Estimated by a model fitted to DFT

Pb(001)/Mo-terminated Mo₂B(001) by surrogate r2SCAN+rVV10 (remark: this method has passed no lab check, and failed one on pairs that react) => work of separation 2.15 J/m²
P6/mmm TiB2(10-12) on Pmmn CuTe(001) by surrogate r2SCAN+rVV10 => work of separation 1.61 J/m²
InGaSb₂(001) [P-4m2] [zincblende (100)]/Cu₃AsS₄(110) [Pmn2₁] junction by surrogate r2SCAN+rVV10 => work of separation 0.63 J/m²
Dy(10-10) [P6₃/mmc]/YB₁₂(110) [Fm-3m] junction by surrogate r2SCAN+rVV10 => work of separation 4.47 J/m²
ZrRu(100) [Pm-3m]/AgCd₂GaS₄(010) [Pmn2₁] junction by surrogate r2SCAN+rVV10 (remark: this method failed a lab check: work of separation) => work of separation 2.21 J/m²
I4/mcm TiSb2(110) on P4/mmm BaNb7O9(001) by surrogate r2SCAN+rVV10 => work of separation 0.93 J/m²
NbRh₃(100) [Pm-3m]/IrO₂(101) [P4₂/mnm] junction by surrogate r2SCAN+rVV10 => work of separation 4.59 J/m²
La₂Zr₂O₇(110) [Fd-3m]/DyNiSb(110) [F-43m] junction by surrogate r2SCAN+rVV10 => work of separation 1.04 J/m²
Ni₃P(100) [I-4]/Co₂FeAl(100) [Fm-3m] junction by surrogate r2SCAN+rVV10 => work of separation 3.92 J/m²
ZnF₂(110) [P4₂/mnm]/Na₃OCl(110) [Pm-3m] junction by surrogate r2SCAN+rVV10 => work of separation 0.69 J/m²
HfSi₂(010) [Cmcm]/TaAs(001) [I4₁md] junction by surrogate r2SCAN+rVV10 => work of separation 4.37 J/m²
ZnGeP₂(110) [I-42d]/Cs₂TeCl₆(110) [Fm-3m] junction by surrogate r2SCAN+rVV10 => work of separation 0.35 J/m²
TiC(100) [Fm-3m]/Ag₂ZnSiS₄(010) [Pc] junction by surrogate r2SCAN+rVV10 (remark: this method failed a lab check: work of separation) => work of separation 0.85 J/m²
P21/c Co2Al9(001) on Cmce Ba2PdF6(100) by surrogate r2SCAN+rVV10 (remark: this method failed a lab check: work of separation) => work of separation 1.44 J/m²
Al(001)/BaO(001) by surrogate r2SCAN+rVV10 (remark: this method failed a lab check: a work of adhesion's change between two substrates) => work of separation 1.07 J/m²
Al₃Sc(111)/CoSi(110) by surrogate r2SCAN+rVV10 (remark: this method has passed no lab check, and failed one on pairs that react) => work of separation 2.62 J/m²
TmIn₃(110) [Pm-3m]/Sc₅Si₃(10-10) [P6₃/mcm] junction by surrogate r2SCAN+rVV10 => work of separation 2.35 J/m²
PdCoO₂(0001) [R-3m]/HfH₂(112) [I4/mmm] junction by surrogate r2SCAN+rVV10 => work of separation 4.71 J/m²
HfSiS(001) [P4/nmm]/Sc₄C₃(100) [I-43d] junction by surrogate r2SCAN+rVV10 (remark: this method failed a lab check: work of separation) => work of separation 1.43 J/m²
FeNi₃(100) [Pm-3m]/Pd₇Se₄(010) [P2₁2₁2] junction by surrogate r2SCAN+rVV10 => work of separation 3.11 J/m²
Ta(100) [Im-3m]/ZrSi(010) [Cmcm] junction by surrogate r2SCAN+rVV10 => work of separation 3.58 J/m²
AuSn₄(010) [Ccce]/Ga₂Se₃(010) [Cc] junction by surrogate r2SCAN+rVV10 (remark: this method failed a lab check: work of separation) => work of separation 0.56 J/m²
CoGa(110) [Pm-3m]/Si₃Ge(110) [P-4m2] [diamond structure (100)] junction by surrogate r2SCAN+rVV10 (remark: this method failed a lab check: work of separation) => work of separation 2.56 J/m²
Cr₃Si(100) [Pm-3n]/Ni(100) [Fm-3m] junction by surrogate r2SCAN+rVV10 => work of separation 4.77 J/m²
Cs₂PtCl₆(110) [Fm-3m]/Mg₃Nb₆O₁₁(11-20) [P-3m1] junction by surrogate r2SCAN+rVV10 => work of separation 1.51 J/m²
I4/mmm BaO2(001) on Cmce BaSiN2(010) by surrogate r2SCAN+rVV10 => work of separation 0.57 J/m²
Pm-3m Cu3Au(111) on Pm-3m Fe4N(110) by surrogate r2SCAN+rVV10 => work of separation 2.92 J/m²
K(110)/VB(111) by surrogate r2SCAN+rVV10 (remark: this method has passed no lab check, and failed one on pairs that react) => work of separation 1.09 J/m²
Fm-3m Co2MnGa(111) on I4/mcm BaTe2(101) by surrogate r2SCAN+rVV10 (remark: this method failed a lab check: work of separation) => work of separation 2.24 J/m²
P213 PtAl(110) on R32 Ni3S2(01-12) by surrogate r2SCAN+rVV10 => work of separation 2.72 J/m²
TaN(10-11) [P-6m2]/RbLaO₂(10-14) [R-3m] junction by surrogate r2SCAN+rVV10 (remark: this method failed a lab check: work of separation) => work of separation 1.96 J/m²
W(100) [Im-3m]/SiC(110) [F-43m] junction by surrogate r2SCAN+rVV10 (remark: this method failed a lab check: work of separation) => work of separation 4.5 J/m²